ML-r²SCAN+rVV10 gives amorphous B0.71N0.15H0.14 (density 1.816 g/cm³) (remark: a learned potential made the glass) an E_form of -0.14 eV per atom. ML-r2SCAN meta-GGA gives amorphous Fe79Si12B9 (remark: a learned potential made the glass) an E_form of -0.01 eV per atom.